Estimates, from a fitted model

Table. ML-estimated E_g [eV].
Zn₆S₅F₂ = 2.89
AlAgGeTe₄ = 0.95
SrMgSiSe₄ = 3.21
Zn₂.₄Cd₀.₆P₂ = 1.15
Si₂Os = 0.94
P21/c CuAgP0.3V0.7O4 = 1.88
RbSc(TeO₃)₂ = 3.92
tetragonal Y₀.₉₉Ba₀.₀₁PS₄ (I4₁/amd, No. 141) = 3.23